# A fitted model's guesses for real and hypothetical materials

crystal; symmetry; system; theory; remark; result
(01-12)-oriented Sr3CaTa2O9 surface; P-3m1, no. 164; from the bulk band edges; ML-r²SCAN; -; ionisation energy 5.73 eV
C12H10CdN2O4; I4122; N migration by the vacancy mechanism, charge: 2, path: the easiest; ML-r2SCAN on a learned potential's paths; -; E_mig 1.27 eV
ZnO(0001) covered by AuSn; -; -; ML-r²SCAN; -; energy per unit interface area 0.92 J/m^2
CrAg3Mo4F17; P21/c, no. 14; -; ML-r2SCAN+U; -; estimated E_gap 1.50 eV
KSrSbS3; Ima2, no. 46; -; ML-r2SCAN+rVV10; -; average electron effective mass 0.54 mₑ
K3Cu2O4; Cmcm, no. 63; -; ML-r2SCAN and HSE06; -; electronic part of the relative permittivity (εel) 3.36
GdGaO3 (gadolinium orthogallate); Imma, no. 74; (121) slab, from the bulk band edges; ML-HSE; -; ionisation energy 7.74 eV
Ir3Ge7(110) contact on GaF3(0001); -; -; ML-r2SCAN+rVV10 with HSE06 band edges; this method failed a lab check; barrier height ΦBn 2.16 eV
Rb2WO4 (rubidium tungstate); C2/m, no. 12; fluorine-on-oxygen substitution, in the growth that favours it most; ML-r2SCAN with HSE06 band edges; further charges may be stable; midgap formation energy 0.89 eV
Sr12Ca4Al3GaSn2; P3m1, no. 156; -; ML-r²SCAN; -; estimated E_gap 0.00 eV
Ta0.48La0.44Bi0.08Ox glass; -; -; ML-r2SCAN+rVV10; a learned potential made the glass; formation energy -3.31 eV/atom
(010)-oriented ZrS2Cl2 surface; C2/m, no. 12; -; ML-r2SCAN+rVV10; -; γ_surf 0.23 J/m^2
Ga8BC6N; P3m1, no. 156; -; ML-r2SCAN+rVV10; -; formation energy from the elements -0.01 eV/atom
MgSe2O5 (magnesium diselenite); Pbcn, no. 60; nitrogen-on-oxygen substitution; ML-r2SCAN with HSE06 band edges; further charges may be stable; (0/−) acceptor level above the valence band 1.26 eV
C (carbon); P63/mmc, no. 194; dilute Ru solute; ML-r2SCAN+rVV10; -; enthalpy of solution from the pure element 5.32 eV
NH4MnBr3; Pnnm; -; ML-r2SCAN+U+rVV10; without LO-TO splitting; highest Γ-point phonon frequency 3464 cm^-1